orthorhombic Ti$_{6}$CuAl$_{5}$ [Cmmm] by ML-r²SCAN => predicted band gap 0.00 eV
rhombohedral SrSnO$_{3}$ [R-3], (Sr_Sn + Sn_Sr) defect complex, charge: 0 by ML-r²SCAN => E$_{f}$ (close antisite pair) 3.29 eV
monoclinic Au$_{8}$GaAl$_{2}$ [Pm], (121) face by ML-RPBE => ΔE_CO* (RPBE) -0.33 eV
monoclinic Pt$_{2}$SeO$_{3}$ [C2/m] by ML-r²SCAN+rVV10 => hole effective mass 1.88 m_0
orthorhombic Ba$_{8}$IrPd$_{3}$ [C222] by ML-r²SCAN => unscreened plasma frequency 1.95 eV
monoclinic K$_{3}$Bi$_{2}$PuS$_{6}$ [C2/m], phosphorus incorporated on the sulfur sublattice (P$_{\mathrm{S}}$) by ML-r²SCAN with HSE06 band edges (remark: further charges may be stable) => (0/+1) thermodynamic transition level above the valence band edge 0.52 eV
LaPtSn [Pnma], neutral Pt vacancy, Pt-rich by ML-r²SCAN => E$_{f}$ 2.40 eV
monoclinic Si$_{4}$SeSN$_{4}$O$_{24}$ [Cc] by ML-r²SCAN => hole effective mass 21.7 m_0
boron silicon oxide glass (Si/(B+Si) = 0.37) by ML-r²SCAN (remark: a learned potential made the glass) => ε$_{s}$ 3.64
orthorhombic SrCuScSe$_{2}$S [Cmcm], calcium incorporated on the selenium sublattice (Ca$_{\mathrm{Se}}$) by ML-r²SCAN with HSE06 band edges (remark: further charges may be stable) => (-1/0) thermodynamic transition level above the valence band edge 1.50 eV
Ti-doped Cu at 700 K by ML-r²SCAN => grain boundary segregation free energy -0.43 eV
amorphous Mg89P11 by ML-r²SCAN (remark: a learned potential made the glass) => mass density 2.16 g/cm3
orthorhombic InOF (101) with a cubic RbCl (100) overlayer by ML-r²SCAN+rVV10 (remark: this method failed a lab check) => work of separation 0.45 J m⁻²
tantalum aluminum scandium oxide glass (Al/(Ta+Al+Sc) = 0.37, Sc/(Ta+Al+Sc) = 0.18) by ML-r²SCAN+rVV10 (remark: a learned potential made the glass) => modulus of elasticity in tension 116 GPa
amorphous Al69Hf31 oxynitride with 44% N by ML-r²SCAN+rVV10 (remark: a learned potential made the glass) => modulus of elasticity in tension 176 GPa
orthorhombic BaNb$_{2}$O$_{6}$ (001) with a cubic Ca (100) overlayer by ML-r²SCAN+rVV10 (remark: this method failed a lab check) => work of separation 2.44 J m⁻²